According to ML-r2SCAN, the F_O–O_F double antisite in yttrium oxyfluoride (P4/nmm) (charge: 0) has an antisite pair formation energy (nearby sites) of 0.4 eV.

According to ML-r²SCAN+rVV10, the W_Si–Si_W double antisite in WCr11Si24 (F222) (charge: 0) has an antisite pair formation energy (nearby sites) of 3.7 eV.

According to ML-r2SCAN, Ge and Mg on each other's sites in TbMgGe (Cmcm) (charge: 0) has an antisite pair formation energy (nearby sites) of 2.0 eV.

According to ML-r2SCAN, the Sc_Mn–Mn_Sc double antisite in MnSc4Al5 (P4/mmm) (charge: 0) has an antisite pair formation energy (nearby sites) of 0.7 eV.